A fitted model's guesses for materials that may not exist (not simulated directly):

With ML-DFT (r2SCAN), we obtain for La2Pd3Ga9 (space group C2/c, #15) a mean imaginary part of the interband dielectric function from 800 to 2500 nm of 42.